Approximate values: calculated results with some random noise added.

Note on the complex formed by interstitial O and interstitial O in beta-gallium(III) oxide (C2/m, monoclinic): binding energy (positive if they attract) (between neutral defects) with approximate HSE06 hybrid DFT is about 0.40 eV.
The table lists the approximate HSE06 hybrid DFT binding energy (positive if they attract) (between neutral defects) for the complex formed by a Zr substitutional on Hf and an In substitutional on Hf in m-hafnia as about 0.1 eV.
This section concerns Al-vacancy-assisted migration of Al-site Zr in aluminum arsenide (F4̄3m, cubic, zinc-blende, 2- charge state), whose migration barrier (in all three dimensions) in approximate HSE06 hybrid DFT is about 1.81 eV.
The predicted electron barrier from the lower sheet into the upper for a LaOCl/InOBr heterobilayer, using approximate r2SCAN+rVV10 with HSE06 band edges, is about 2.73 eV.
Checked the approximate HSE06 hybrid DFT transition level below conduction band (-2/-4) for Ca on Hf's site next to Ca on Hf's site in monoclinic HfO2 (P21/c) (remark: the host may rearrange around Ca_Hf–Ca_Hf(-2)) and got about 3.86 eV.
The approximate HSE06 hybrid DFT data give the binding energy (positive if they attract) (between neutral defects) for C on S's site next to interstitial H in 2H-WS2 (P63/mmc) as 3.82 eV.
If you need the migration barrier (within the (0 0 1) plane) for C diffusing interstitially in boron nitride (P6₃/mmc, hexagonal, hexagonal, neutral charge state, unpaired electrons: 2), approximate r2SCAN meta-GGA gives 0.3 eV.
Method: approximate r2SCAN+rVV10 with HSE06 band edges; property: electron barrier from the lower sheet into the upper; structure: a BiClTe/WSi₂N₄ heterobilayer; value: about -0.91 eV.
For reference, the approximate r2SCAN (VASP, relaxed) segregation energy from the bulk for sample 14 of the contact of amorphous Ti₀.₅₀Si₀.₅₀ on silicon with Si replaced by B at plane 5, site 1 (4 Si neighbours) is about -0.65 eV.
Applied to Cl on O's site next to interstitial H in Cu2O (Pn-3m), approximate HSE06 hybrid DFT gives the transition level below conduction band (+2/+1) as about 1.61 eV.
Entry for Tl in place of Ge or Si at the interface of Si0.5Ge0.5 on Si(110) (0.6×10¹⁴ per cm²) (remark: the alloy is an ordered stand-in): approximate r2SCAN meta-GGA segregation energy (from the interior of Si0.5Ge0.5) = 0.0 eV.
